Estimates, from a fitted model

# ML-estimated band gap [electronvolts]; ML-estimated Debye temperature θ_D [K]; ML-estimated melting temperature [K]; ML-estimated bulk modulus [GPa]; ML-estimated thermal conductivity λ [W/(m K)]
Sr1.9Ca0.1NiWO6, 3.16 420 2200 150 2.84
Zn3Sc2P4, 0.82 400 1600 79 4.23
CuInGaO4, 2.29 450 1700 160 6.4
Ag2CdGeSe3S, 1.66 190 1100 49 0.400
Ba10Br3Er3O13, 4.51 250 2000 66 1.27
BN0.9Sb0.1, 3.41 920 1600 160 41.4
BaEu3NbTeS10, 1.42 230 1400 49 0.83
BiGaNd4S9, 2.03 270 1600 64 0.74
Zn0.89Mn0.11Se, 2.77 260 1500 63 4.39
NiLi2Ge3S8, 2.20 290 1000 34 1.82
Zn0.15Cu0.85Rh2O4, 1.04 340 1500 170 6.1
PrIn3S5.6Se0.4, 1.32 260 1300 63 0.86
ZnTe2H2O8, 3.63 380 930 73 2.45
K2CdTe2O6 (R-3m, no. 166), 4.00 250 1100 40 1.14
Si0.02Ge0.98, 0.74 370 1000 74 16.8
Y0.99Eu0.01PO4, 8.57 560 1900 150 9.8
Rb0.95Cs0.05Cl, 8.29 160 960 17 1.98
ZnCl1.9Br0.1, 6.01 180 620 17 1.52
PrNaSe2 (R-3m, no. 166), 2.78 240 1600 38 2.31
Na2GeWO6, 3.65 430 1300 90 2.58
ScFe2TlO5, 1.72 390 1600 120 3.54
Pb0.94Se0.88Sn0.06Te0.12, 0.16 180 1200 50 1.04
Ta0.45Sb2.55IO4, 2.31 220 1100 35 1.17
SnCdSeO, 1.37 180 1000 44 1.33